Surrogate-model predictions

Within ML-predicted r2SCAN+rVV10, Im-3m Nb(111) on P21/m Zn3Mo2O9(001) (remark: this method failed a lab check: work of separation) is found to have a work of separation of 2.68 J/m².
Al (111) on C (111) (diamond structure) was studied in ML-predicted r2SCAN+rVV10 (remark: this method failed its lab check), where its work of separation equals 0.78 J/m².
Pm-3m HfRu (110)/I41/a ZrGeO4 (112) was studied in ML-predicted r2SCAN+rVV10 (remark: this method failed a lab check: work of separation), where its work of separation equals 3.43 J/m².
La (111) on TiSi (001) (FeB structure) was studied in ML-predicted r2SCAN+rVV10 (remark: this method has passed no lab check, and failed one on pairs that react), where its work of separation equals 2.51 J/m².
Pm-3n Mo3Ge(110) on Pm-3m YAg(110) was studied in ML-predicted r2SCAN+rVV10, where its work of separation equals 3.2 J/m².
Within ML-predicted r2SCAN+rVV10, I-42d ZnCN2(110) on I-42d AgAlSe2(110) is found to have a work of separation of 0.48 J/m².
Within ML-predicted r2SCAN+rVV10, R-3m KLaO2(0001) on C2221 BaNb2O6(001) is found to have a work of separation of 1.11 J/m².
P63/mcm Nb5N6 (0001)/Fm-3m LaH2 (111) was studied in ML-predicted r2SCAN+rVV10, where its work of separation equals 1.4 J/m².
Within ML-predicted r2SCAN+rVV10, I4/mmm MoSi2 (001)/I222 Ag2BaSnS4 (001) (remark: this method failed a lab check: work of separation) is found to have a work of separation of 1.16 J/m².
P42/mnm SnO2 (101)/F-43m NbRuSb (110) was studied in ML-predicted r2SCAN+rVV10, where its work of separation equals 2.54 J/m².
P63/mmc Sr (0001)/I41/amd ThCl4 (100) was studied in ML-predicted r2SCAN+rVV10 (remark: this method failed a lab check: work of separation), where its work of separation equals 0.59 J/m².
Within ML-predicted r2SCAN+rVV10, Pm-3m NiAl (110)/F-43m AlAs (111)A (remark: this method failed a lab check: work of separation) is found to have a work of separation of 1.33 J/m².
P42/mnm TaO2(101) on R-3m PtCoO2(0001) was studied in ML-predicted r2SCAN+rVV10, where its work of separation equals 4.96 J/m².
Cmcm Nb2B3(111) on I-42m V3S(110) was studied in ML-predicted r2SCAN+rVV10, where its work of separation equals 3.92 J/m².
Within ML-predicted r2SCAN+rVV10, Pb (111) on Si-terminated CoSi (111) (FeSi structure) (remark: this method has passed no lab check, and failed one on pairs that react) is found to have a work of separation of 1.83 J/m².
P63/mmc Mg (0001)/R-3m B6P (0001) was studied in ML-predicted r2SCAN+rVV10 (remark: this method failed a lab check: work of separation), where its work of separation equals 2.88 J/m².